Surrogate-model predictions

1. monoclinic gallia, As-on-O substitution adjacent to vanadium in an interstitial position: surrogate hybrid DFT (HSE06) binding energy Eb (As_O (q = -1) + vanadium_i (q = +2) → (As_O-vanadium_i) (q = +1), positive if bound) 1.22 eV
2. cubic scandium(III) oxide (#206), B-on-Sc substitution adjacent to a Sr-on-Sc substitution: ML-predicted hybrid DFT (HSE06) binding energy Eb (Fermi energy at the conduction band edge, positive if bound) 0 eV